ML-RPBE predicts that the (0001) surface of Ti3AlC2 (P63/mmc) has an adsorption energy of O by RPBE of -3.16 eV. ML-r²SCAN predicts that the (210) surface of TaZnGe (Pnma) has an adsorption energy of F by r2SCAN of -1.55 eV. ML-r²SCAN+U, with HSE06's ε∞ predicts that triclinic Tl2Pb2Cu2GeSiO8 (P-1, triclinic) has a static dielectric constant of 14.1. ML-r²SCAN+rVV10 gives monoclinic AsP2 (C2/m, monoclinic) a bulk modulus of 26.6 GPa. ML-r²SCAN gives monoclinic lithium gallium selenide (310) (Cc, monoclinic) a surface energy of 0.48 J/m2. ML-r²SCAN gives amorphous AlYLaOxNy (Al:Y:La = 46:45:9, O:N = 92:8) (remark: a learned potential made the glass) a formation energy of -3.27 eV/atom. ML-r²SCAN predicts that orthorhombic Cs8NaYZr3As8 (210) (P222, orthorhombic) has an ionization potential of 2.50 eV. an ML model of a dielectric-dependent hybrid with spin–orbit coupling predicts that KTa0.25Nb0.75O3/PbTi0.5Ge0.5O3 on BiAl0.25Sc0.75O3(001) (remark: this method failed a lab check) has an electron barrier from the first layer into the second of 1.02 eV. ML-r²SCAN gives a V_{Ca} (q = 0) center in trigonal Ca2Ni6Ga (P-3m1, trigonal) (Ca-rich) a formation energy of 2.41 eV. ML-r²SCAN with HSE06 band edges gives the divanadium hydride–SiGe(100) interface (remark: this method failed a lab check) an electron barrier of 0.65 eV. ML-r²SCAN+rVV10 with HSE06 band edges gives ML zirconium trisulfide on a rhenium(0001) electrode (remark: this method failed a lab check) an electron barrier of 0.08 eV. ML-r²SCAN+U gives Ca4CrMo3O16 (C2/c) a bulk modulus of 76 GPa. ML-PBE0 gives trigonal AcTiTaO6 (P312, trigonal) an electronic permittivity of 3.98. ML-r²SCAN+rVV10 predicts that amorphous Zr0.44Ca0.35B0.21O1.545 (remark: a learned potential made the glass) has a density of 4.04 g/cm³. ML-r²SCAN+rVV10 with HSE06 band edges gives Ga(010) on MgGa2O4(001) (spinel structure) an electron barrier of 1.66 eV. ML-r²SCAN predicts that tetragonal Ba2CrO5 (I4mm, tetragonal) has a predicted band gap of 1.32 eV.